# Learned estimates of DFT results (not simulated directly)

ML-r2SCAN meta-GGA run on GeAs2O7 (space group C2) finished: Young's modulus = 130 GPa
ML-r2SCAN+rVV10 run on Co10H6MnTi (space group P21/c) finished: Young's modulus = 251 GPa
ML-r2SCAN+rVV10 run on LiBr (space group F-43m) finished: Young's modulus = 18.8 GPa
ML-r2SCAN meta-GGA run on Y25Mo3O48 (space group P-62m) finished: Young's modulus = 174 GPa
ML-r2SCAN meta-GGA run on B6Fe12Gd (space group R-3m) finished: Young's modulus = 260 GPa
ML-r2SCAN+rVV10 run on Ba4Sb2Te (space group Pnma) finished: Young's modulus = 37.4 GPa
ML-r2SCAN meta-GGA run on As2Pt3 (space group Ibam) finished: Young's modulus = 128 GPa
ML-r2SCAN meta-GGA run on RaZn2 (space group Pbcn) finished: Young's modulus = 23.8 GPa
ML-r2SCAN meta-GGA run on FeLiS2 (space group C2/m) finished: Young's modulus = 40.9 GPa
ML-r2SCAN meta-GGA run on Au2In3La2 (space group C2/m) finished: Young's modulus = 71 GPa
ML-r2SCAN meta-GGA run on MgGa2Pd3Au7 (space group P3m1) finished: Young's modulus = 76 GPa
ML-r2SCAN meta-GGA run on N18Si4Sr6Ti2V3Y3 (space group P4mm) finished: Young's modulus = 203 GPa
ML-r2SCAN meta-GGA run on Li3Mg13S20Sb4Se8Y13 (space group P-42m) finished: Young's modulus = 94 GPa
ML-r2SCAN+rVV10 run on CdTeBr (space group C2/m) finished: Young's modulus = 22.8 GPa
ML-r2SCAN+U run on Cr4GeLa3O16 (space group P-4) finished: Young's modulus = 106 GPa
ML-r2SCAN meta-GGA run on Ba2Rh4GaBi3 (space group P-4m2) finished: Young's modulus = 65 GPa
ML-r2SCAN meta-GGA run on CdHf4Ho4PdZn4 (space group P4/mmm) finished: Young's modulus = 110 GPa
ML-r2SCAN meta-GGA run on Co2ScV2 (space group I4/mmm) finished: Young's modulus = 154 GPa
ML-r2SCAN meta-GGA run on O4TaY (space group Cmc21) finished: Young's modulus = 187 GPa
ML-r2SCAN meta-GGA run on Rb2S5 (space group C2/m) finished: Young's modulus = 19.0 GPa
ML-r2SCAN meta-GGA run on Cu7Mn2Y3 (space group R-3m) finished: Young's modulus = 108 GPa
ML-r2SCAN meta-GGA run on Ca6O17P4Ra (space group R-3m) finished: Young's modulus = 124 GPa
ML-r2SCAN+U run on Bi2VO5 (space group C2/c) finished: Young's modulus = 69 GPa
ML-r2SCAN meta-GGA run on Ca2O4Pt (space group P-62m) finished: Young's modulus = 147 GPa